# Properties predicted by machine learning for known or invented materials (not first-principles results)

ML-r2SCAN run on Sc5GeS4 [I4/m], (001) surface finished: work function = 3.0 eV
ML-r2SCAN+rVV10 with HSE06 band edges run on Zr2Ni(101) (I4/mcm) deposited on Bi2O2Se(112) (I4/mmm) (remark: this method failed a lab check) finished: electron barrier = -0.6 eV
ML-r2SCAN run on glassy Al17Ni56W27 (remark: a learned potential made the glass; the modulus is about 15% above a fully relaxed glass's) finished: Young's modulus = 160 GPa
an ML model of a dielectric-dependent hybrid + spin-orbit coupling run on LaScO3–NaTaO3 heterointerface (substrate: CaZrO3(001)) (remark: this method failed a lab check) finished: hole barrier from the first layer into the second = 0.1 eV